Output of a DFT surrogate for known or invented materials (not calculations).

We ran ML-r2SCAN+rVV10 with HSE06 band edges on rhombohedral CuRhO2 (01-12) grown on monoclinic Zn2V2O7 (110) and found that its E_v(CuRhO2) - E_v(Zn2V2O7) is 1.93 eV.
We ran ML-r2SCAN+rVV10 with HSE06 band edges on cubic BeSe (110) grown on orthorhombic Ca2SnO4 (010) and found that its E_v(BeSe) - E_v(Ca2SnO4) is 2.29 eV.
We ran ML-r2SCAN+rVV10 with HSE06 band edges on Fm-3m CaS(100) on Pm-3m BaSnO3(110), fit 2 and found that its E_v(CaS) - E_v(BaSnO3) is 2.14 eV.
We ran ML-r2SCAN+rVV10 with HSE06 band edges on cubic PbTe (110) grown on cubic AgCl (110), fit 3 and found that its E_v(PbTe) - E_v(AgCl) is 1.09 eV.
When orthorhombic Ba2ZnSb2 (010) grown on cubic PbS (100) is calculated with ML-r2SCAN+rVV10 with HSE06 band edges, the E_v(Ba2ZnSb2) - E_v(PbS) is 0.56 eV.
When cubic In2O3 (100) grown on cubic InP (100) is calculated with ML-r2SCAN+rVV10 with HSE06 band edges, the E_v(In2O3) - E_v(InP) is -2.14 eV.
We ran ML-r2SCAN+rVV10 with HSE06 band edges on orthorhombic Li2PdO2 (001) grown on tetragonal Sr3SiO5 (101) and found that its E_v(Li2PdO2) - E_v(Sr3SiO5) is 0.60 eV.
We ran ML-r2SCAN+rVV10 with HSE06 band edges on rhombohedral RbNdSe2 (10-14) grown on tetragonal YPO4 (100) (remark: 4f levels left out) and found that its E_v(RbNdSe2) - E_v(YPO4) is 3.23 eV.
We ran ML-r2SCAN+rVV10 with HSE06 band edges on cubic Mg2GeO4 (110) grown on cubic Si (100) and found that its E_v(Mg2GeO4) - E_v(Si) is -3.49 eV.
When F-43m CdS(110) on Fm-3m RbH(110), fit 2 is calculated with ML-r2SCAN+rVV10 with HSE06 band edges, the E_v(CdS) - E_v(RbH) is 0.52 eV.
When Ia-3 Tm2O3(110) on Pna21 LiB3O5(100), fit 2 is calculated with ML-r2SCAN+rVV10 with HSE06 band edges (remark: 4f levels left out), the E_v(Tm2O3) - E_v(LiB3O5) is 1.21 eV.
When cubic ZnTe (110) grown on cubic La2O3 (110) is calculated with ML-r2SCAN+rVV10 with HSE06 band edges, the E_v(ZnTe) - E_v(La2O3) is 1.90 eV.